ML-r²SCAN with HSE06's shift gives silicon titanium barium oxide glass (Si0.56Ti0.28Ba0.16O1.84) (remark: a learned potential made the glass; this method failed a lab check) an estimated E_g (Tauc) of 4.57 eV.
ML-r²SCAN with HSE06's shift gives Al20.6Hf18.2O49N12.2 glass (remark: a learned potential made the glass; this method failed a lab check) an estimated E_g (Tauc) of 4.34 eV.
ML-r²SCAN with HSE06's shift predicts that Se-Si-Ge glass (14 at.% Si and 3 at.% Ge, balance Se) (remark: a learned potential made the glass; this method failed a lab check) has an estimated E_g (Tauc) of 1.68 eV.
ML-r²SCAN with HSE06's shift predicts that amorphous Nb61Si25Mg14 oxide (remark: a learned potential made the glass; this method failed a lab check) has an estimated E_g (Tauc) of 4.37 eV.
ML-r²SCAN with HSE06's shift gives (Al0.66B0.34)2O3 glass (remark: a learned potential made the glass; this method failed a lab check) an estimated E_g (Tauc) of 6.30 eV.
ML-r²SCAN with HSE06's shift gives aluminum hafnium scandium oxide glass (Al0.43Hf0.29Sc0.28O1.645) (remark: a learned potential made the glass; this method failed a lab check) an estimated E_g (Tauc) of 5.70 eV.
ML-r²SCAN with HSE06's shift gives La35Lu10.5O27.3N27.3 glass (remark: a learned potential made the glass; this method failed a lab check) an estimated E_g (Tauc) of 2.68 eV.
ML-r²SCAN with HSE06's shift gives amorphous B74Ti18Ta8 oxide (remark: a learned potential made the glass; this method failed a lab check) an estimated E_g (Tauc) of 4.73 eV.
ML-r²SCAN with HSE06's shift predicts that W21.9B10.8O38.4N29 glass (remark: a learned potential made the glass; this method failed a lab check) has an estimated E_g (Tauc) of 3.11 eV.
ML-r²SCAN with HSE06's shift gives amorphous As12Ti31S57 (remark: a learned potential made the glass; this method failed a lab check) an estimated E_g (Tauc) of 1.96 eV.
ML-r²SCAN with HSE06's shift gives P16.8Si15.5O56.8N10.8 glass (remark: a learned potential made the glass; this method failed a lab check) an estimated E_g (Tauc) of 6.26 eV.
ML-r²SCAN with HSE06's shift predicts that a-Zr-Pb-O (cation ratio Zr:Pb = 67:33) (remark: a learned potential made the glass; this method failed a lab check) has an estimated E_g (Tauc) of 3.57 eV.
ML-r²SCAN with HSE06's shift gives Te-Si glass (29 at.% Si, balance Te) (remark: a learned potential made the glass; this method failed a lab check) an estimated E_g (Tauc) of 1.12 eV.
ML-r²SCAN with HSE06's shift gives hafnium boron silicon titanium oxide glass (Hf0.67B0.15Si0.12Ti0.06O1.925) (remark: a learned potential made the glass; this method failed a lab check) an estimated E_g (Tauc) of 4.55 eV.
ML-r²SCAN with HSE06's shift predicts that non-crystalline (ZrO₂)₀.₇₀₂(Bi₂O₃)₀.₁₇(TiO₂)₀.₁₂₉ (remark: a learned potential made the glass; this method failed a lab check) has an estimated E_g (Tauc) of 3.88 eV.
ML-r²SCAN with HSE06's shift gives (La0.65Ga0.35)2O3 glass (remark: a learned potential made the glass; this method failed a lab check) an estimated E_g (Tauc) of 4.83 eV.
ML-r²SCAN with HSE06's shift gives amorphous Fe80P20 oxide (remark: a learned potential made the glass; this method failed a lab check) an estimated E_g (Tauc) of 4.07 eV.
ML-r²SCAN with HSE06's shift gives amorphous Sn50Ga25In16Zn9 oxide (remark: a learned potential made the glass; this method failed a lab check) an estimated E_g (Tauc) of 2.34 eV.
ML-r²SCAN with HSE06's shift gives aluminum lanthanum tungsten oxide glass (Al0.48La0.41W0.11O1.665) (remark: a learned potential made the glass; this method failed a lab check) an estimated E_g (Tauc) of 4.65 eV.
ML-r²SCAN with HSE06's shift predicts that (Ge0.55Ti0.45)O2 glass (remark: a learned potential made the glass; this method failed a lab check) has an estimated E_g (Tauc) of 4.54 eV.
ML-r²SCAN with HSE06's shift gives lanthanum hafnium yttrium zirconium oxide glass (La0.36Hf0.24Y0.23Zr0.17O1.705) (remark: a learned potential made the glass; this method failed a lab check) an estimated E_g (Tauc) of 5.30 eV.
ML-r²SCAN with HSE06's shift gives silicon boron zirconium oxide glass (Si0.5B0.31Zr0.19O1.845) (remark: a learned potential made the glass; this method failed a lab check) an estimated E_g (Tauc) of 6.00 eV.
ML-r²SCAN with HSE06's shift predicts that Nb-Zn-O glass (cation ratio Nb:Zn = 97:3) (remark: a learned potential made the glass; this method failed a lab check) has an estimated E_g (Tauc) of 4.13 eV.
ML-r²SCAN with HSE06's shift predicts that Zr-Sc-O glass (cation ratio Zr:Sc = 92:8) (remark: a learned potential made the glass; this method failed a lab check) has an estimated E_g (Tauc) of 5.08 eV.
ML-r²SCAN with HSE06's shift gives titanium hafnium tungsten oxide glass (Ti0.55Hf0.4W0.05O2.05) (remark: a learned potential made the glass; this method failed a lab check) an estimated E_g (Tauc) of 4.08 eV.
ML-r²SCAN with HSE06's shift predicts that Al-W-O glass (cation ratio Al:W = 83:17) (remark: a learned potential made the glass; this method failed a lab check) has an estimated E_g (Tauc) of 4.35 eV.
ML-r²SCAN with HSE06's shift gives silicon zirconium aluminum oxide glass (Si0.7Zr0.15Al0.15O1.925) (remark: a learned potential made the glass; this method failed a lab check) an estimated E_g (Tauc) of 5.91 eV.
ML-r²SCAN with HSE06's shift predicts that Ta-Bi-Sb-Se glass (28 at.% Bi, 15 at.% Sb and 5 at.% Se, balance Ta) (remark: a learned potential made the glass; this method failed a lab check) has an estimated E_g (Tauc) of 1.86 eV.
ML-r²SCAN with HSE06's shift gives Si21.8Al15.5B2.4O40.5N19.9 glass (remark: a learned potential made the glass; this method failed a lab check) an estimated E_g (Tauc) of 5.42 eV.
ML-r²SCAN with HSE06's shift predicts that hafnium aluminum yttrium lanthanum oxide glass (Hf0.39Al0.33Y0.15La0.13O1.695) (remark: a learned potential made the glass; this method failed a lab check) has an estimated E_g (Tauc) of 5.71 eV.
ML-r²SCAN with HSE06's shift predicts that germanium magnesium oxide glass (Ge0.65Mg0.35O1.65) (remark: a learned potential made the glass; this method failed a lab check) has an estimated E_g (Tauc) of 4.16 eV.
ML-r²SCAN with HSE06's shift gives amorphous Te71Fe24Ti5 oxide (remark: a learned potential made the glass; this method failed a lab check) an estimated E_g (Tauc) of 3.51 eV.